Estimates for ideal, clean interfaces

the LiYF4(101)–Pt3Sn(111) interface was studied in surrogate r²SCAN+rVV10 (remark: this method failed a lab check: a work of adhesion's change between two substrates), where its interface separation energy equals 0.47 J/m^2.
Within surrogate r²SCAN+rVV10, the CaCO3(10−14)–Sc(0001) interface (remark: this method failed a lab check: a work of adhesion's change between two substrates) is found to have an interface separation energy of 1.1 J/m^2.
Within surrogate r²SCAN+rVV10, Rh(111)/Co2AlSi2(0001) is found to have a work of separation per unit area of 4.58 J/m^2.
TlBiS2(10-14)/SrHBr(001) was studied in surrogate r²SCAN+rVV10, where its work of separation per unit area equals 0.44 J/m^2.
the CaWO4(001)–Tl(0001) interface was studied in surrogate r²SCAN+rVV10 (remark: this method failed a lab check: a work of adhesion's change between two substrates), where its interface separation energy equals 0.36 J/m^2.
Fm-3m Ag(111) on R-3m NaHoS2(10-11) was studied in surrogate r²SCAN+rVV10 (remark: this method failed a lab check: work of separation), where its work of separation per unit area equals 0.8 J/m^2.
CdGeAs2(110)/BaMg2Bi2(0001) was studied in surrogate r²SCAN+rVV10, where its work of separation per unit area equals 0.75 J/m^2.
Within surrogate r²SCAN+rVV10, the CaF2(110)–Sc(0001) interface (remark: this method failed a lab check: a work of adhesion's change between two substrates) is found to have an interface separation energy of 1.02 J/m^2.
NiGe(001)/Ni5Ge3(110) was studied in surrogate r²SCAN+rVV10, where its work of separation per unit area equals 3.15 J/m^2.
Ir(100)/LiGa(111) was studied in surrogate r²SCAN+rVV10, where its work of separation per unit area equals 3.53 J/m^2.
BiCuS2(001)/tetragonal BaTiO3(210) was studied in surrogate r²SCAN+rVV10, where its work of separation per unit area equals 0.71 J/m^2.
the Al-terminated Ti2AlC(0001)–Tl(0001) interface was studied in surrogate r²SCAN+rVV10 (remark: this method has passed no lab check, and failed one on pairs that react), where its interface separation energy equals 1.14 J/m^2.